A fitted model's guesses (not first-principles results).

When K2MgThSe4 (space group Cmcm) is calculated with ML-r2SCAN+rVV10, the electron density-of-states effective mass is 1.40 m₀. When Ba3Mn2TaO9 (space group #12) is calculated with ML-r2SCAN+U, the electron density-of-states effective mass is 2.08 m₀. We ran ML-r2SCAN+rVV10 on K2Hg2Te2S (space group C2/m) and found that its electron density-of-states effective mass is 0.220 m₀. When La2VO4 (space group #62) is calculated with ML-DFT (r2SCAN), the electron density-of-states effective mass is 1.73 m₀. We ran ML-DFT (r2SCAN) on DyBiV2O8 (space group #119) and found that its electron density-of-states effective mass is 2.43 m₀. When Sb2O2(SO4) (space group C2/c) is calculated with ML-DFT (r2SCAN), the electron density-of-states effective mass is 1.44 m₀. We ran ML-DFT (r2SCAN) on Zn4NiSe5 (space group #1) and found that its electron density-of-states effective mass is 4.3 m₀. When HfNbAs2WO9 (space group #2) is calculated with ML-DFT (r2SCAN), the electron density-of-states effective mass is 4.2 m₀. We ran ML-r2SCAN+U on NiOsF6 (space group #148) and found that its electron density-of-states effective mass is 14.9 m₀. When La2YAgO5 (space group #36) is calculated with ML-DFT (r2SCAN), the electron density-of-states effective mass is 0.68 m₀. When OsAsP (space group P2/m) is calculated with ML-DFT (r2SCAN), the electron density-of-states effective mass is 1.35 m₀. We ran ML-r2SCAN+U on MnHfF6 (space group Fm-3m) and found that its electron density-of-states effective mass is 0.74 m₀.